Machine-learning estimates for materials that may not exist.

Calculations on Hf27.6Sc4.8Si1.7O65.9 glass with ML-r2SCAN with HSE06's shift (remark: a learned potential made the glass; this method failed a lab check) yield a predicted Tauc gap of 5.5 eV.
With ML-r2SCAN with HSE06's shift, we obtain for GeTeS glass (atomic ratio Ge:Te:S = 33:6:61) (remark: a learned potential made the glass; this method failed a lab check) a predicted Tauc gap of 1.9 eV.
Calculations on amorphous Sn55In40Sb5 oxide with ML-r2SCAN with HSE06's shift (remark: a learned potential made the glass; this method failed a lab check) yield a predicted Tauc gap of 2.1 eV.
With ML-r2SCAN with HSE06's shift, we obtain for InSbTe glass (atomic ratio In:Sb:Te = 76:6:18) (remark: a learned potential made the glass; this method failed a lab check) a predicted Tauc gap of 0.5 eV.
Calculations on InTeSeS glass (atomic ratio In:Te:Se:S = 8:70:10:12) with ML-r2SCAN with HSE06's shift (remark: a learned potential made the glass; this method failed a lab check) yield a predicted Tauc gap of 0.6 eV.
With ML-r2SCAN with HSE06's shift, we obtain for LaSi glass (atomic ratio La:Si = 81:19) (remark: a learned potential made the glass; this method failed a lab check) a predicted Tauc gap of 2.2 eV.
With ML-r2SCAN with HSE06's shift, we obtain for W–Zr–Al–O–N glass (13.2 at.% W, 12.9 at.% Zr, 7.8 at.% Al, 43.6 at.% O and 22.5 at.% N) (remark: a learned potential made the glass; this method failed a lab check) a predicted Tauc gap of 3.3 eV.
With ML-r2SCAN with HSE06's shift, we obtain for Ta11.7Lu10.1Nb7.1Y3.6O67.5 glass (remark: a learned potential made the glass; this method failed a lab check) a predicted Tauc gap of 4.5 eV.
With ML-r2SCAN with HSE06's shift, we obtain for amorphous B46N27Ti22Al5 oxide (remark: a learned potential made the glass; this method failed a lab check) a predicted Tauc gap of 4.2 eV.
Calculations on Ta24.8Ge4.4O70.8 glass with ML-r2SCAN with HSE06's shift (remark: a learned potential made the glass; this method failed a lab check) yield a predicted Tauc gap of 4.7 eV.
With ML-r2SCAN with HSE06's shift, we obtain for Ta15.7Ti8.9Al7.3O68.1 glass (remark: a learned potential made the glass; this method failed a lab check) a predicted Tauc gap of 4.4 eV.
Calculations on Ti–Ge–O–N glass (19.3 at.% Ti, 17.2 at.% Ge, 44.4 at.% O and 19 at.% N) with ML-r2SCAN with HSE06's shift (remark: a learned potential made the glass; this method failed a lab check) yield a predicted Tauc gap of 3.3 eV.
Calculations on WAlSe glass (atomic ratio W:Al:Se = 64:9:27) with ML-r2SCAN with HSE06's shift (remark: a learned potential made the glass; this method failed a lab check) yield a predicted Tauc gap of 2.4 eV.
Calculations on Hf15.3Sr9Nb6.7Ba6.3O62.7 glass with ML-r2SCAN with HSE06's shift (remark: a learned potential made the glass; this method failed a lab check) yield a predicted Tauc gap of 4.8 eV.
With ML-r2SCAN with HSE06's shift, we obtain for Hf19.3Al6.5Zr4.5Si4.1O65.6 glass (remark: a learned potential made the glass; this method failed a lab check) a predicted Tauc gap of 5.5 eV.
Calculations on Ti21.6In8.2Zn7.4O62.8 glass with ML-r2SCAN with HSE06's shift (remark: a learned potential made the glass; this method failed a lab check) yield a predicted Tauc gap of 4.0 eV.
With ML-r2SCAN with HSE06's shift, we obtain for Zr20.6Ca19O60.3 glass (remark: a learned potential made the glass; this method failed a lab check) a predicted Tauc gap of 5.3 eV.
Calculations on Te25.5Y9.4O65.1 glass with ML-r2SCAN with HSE06's shift (remark: a learned potential made the glass; this method failed a lab check) yield a predicted Tauc gap of 3.7 eV.
With ML-r2SCAN with HSE06's shift, we obtain for Hf–Si–Al–O–N glass (20.9 at.% Hf, 15.1 at.% Si, 2.7 at.% Al, 31.2 at.% O and 30 at.% N) (remark: a learned potential made the glass; this method failed a lab check) a predicted Tauc gap of 3.8 eV.
Calculations on Ba27.8Bi17.8O54.4 glass with ML-r2SCAN with HSE06's shift (remark: a learned potential made the glass; this method failed a lab check) yield a predicted Tauc gap of 3.2 eV.
Calculations on B–La–O–N glass (22.9 at.% B, 20.3 at.% La, 40.9 at.% O and 15.9 at.% N) with ML-r2SCAN with HSE06's shift (remark: a learned potential made the glass; this method failed a lab check) yield a predicted Tauc gap of 4.2 eV.
With ML-r2SCAN with HSE06's shift, we obtain for Ti29.7Hf3.7O66.7 glass (remark: a learned potential made the glass; this method failed a lab check) a predicted Tauc gap of 4.0 eV.
Calculations on Hf18.5Lu9.4Ti7O65.1 glass with ML-r2SCAN with HSE06's shift (remark: a learned potential made the glass; this method failed a lab check) yield a predicted Tauc gap of 4.4 eV.
Calculations on Hf25.4B8.1Mg1.8O64.7 glass with ML-r2SCAN with HSE06's shift (remark: a learned potential made the glass; this method failed a lab check) yield a predicted Tauc gap of 5.6 eV.